Estimates, from a fitted model

# ML-estimated band gap energy [eV]; ML-estimated highest Raman-active frequency [meV]
Co2.9In0.1O4 = 1.5 82.8
O7Tl2W2 = 3.6 116
AlN0.91P0.09 = 5.0 94.8
Ga0.832In0.168As0.1Sb0.9 = 0.56 30.0
GaRhTe = 0.9 30.6
Ce2O6PZn = 2.7 113
V0.03Ti0.97O2 = 3.2 102
Hg0.99Cd0.01S = 1.8 40.9
Sr2Ni0.33Zn0.67TeO6 = 3.9 95.2
I6Pb4S = 2.1 21.9
Li2NiSn2.55Si0.45S8 = 1.5 60.7
CuAl0.63Ga0.37S1.88Se0.12 = 2.9 55.8
Mg3Sb1.61Bi0.39 (P-3m1) = 0.43 31.1
BiSe0.9O0.1I = 1.2 35.9
NaInS0.4Se1.6 = 2.6 31.9
Cl2H2MoS3 = 2.2 266
LiCrCu3S4 = 1.4 57.2
BaMn1.2Sr0.8P2 = 0.9 39.1
Rb2.97Cs0.03H5Pd = 3.8 181
In2S6Sr3 = 2.9 44.2
Lu3NbS7 = 1.6 52.3
NaNbS3 = 1.4 52.0
Hg7.5P0.05As3.95Cl6 = 1.8 39.2
AgAl4Ba4InS12 = 3.2 66.4